Estimated by a model fitted to DFT

monoclinic MoO<sub>2</sub>(100)/hexagonal Ta<sub>2</sub>AlC(0001) interface by ML-r2SCAN+rVV10 => W<sub>sep</sub> 3.27 J/m²